A machine-learned model estimated all of the following values to approximate the stated functional; they are not calculations or measurements. Some random noise has been added.

The short answer is that the estimated HSE06 neutral binding energy (referenced to the two isolated neutral defects, positive if pairing is favoured) for one Zr atom in an interstitial position immediately neighbouring interstitial Zn in rhombohedral LaAlO3 is about 0.8 eV.
For Sr occupying one Ga site adjacent to one As atom in place of a host Ga atom in wurtzite GaN (remark: all defects neutral), the pair binding energy at the estimated HSE06 level of theory is 3.1 eV.
For a system consisting of Ta occupying one Cd site and a single Hf interstitial side by side in CdTe (F-43m), the estimated HSE06 neutral-pair binding energy is 1.21 eV.
The estimated HSE06 number for the binding energy (drop in energy from two distant neutral defects to one neutral pair) of a single Ca atom replacing Zr and an extra Pt atom between lattice sites on neighbouring sites in HfZrO4 (Pc) is 5.3 eV.
Estimated HSE06 predicts the defect-pair binding energy (all species neutral, positive for attraction) for Cl on the Se sublattice next to an added Ta atom on top of the layer in monolayer MoSe2 to be 1.9 eV.
Question: For C on the As sublattice immediately neighbouring Cu occupying one B site in BAs (remark: all defects neutral), what is the pairwise binding energy in estimated HSE06? Answer: 1.2 eV.
Evaluating the neutral-pair binding energy for Mo on the Sn sublattice and a single Zn interstitial side by side in SnO2 with estimated HSE06 gives 1.20 eV.
Method: estimated HSE06; property: binding energy (energy released when two neutral defects form a neutral pair); structure: a defect pair in LaAlO3 with a single Cu atom replacing Al next to interstitial Cr; value: 6.59 eV.
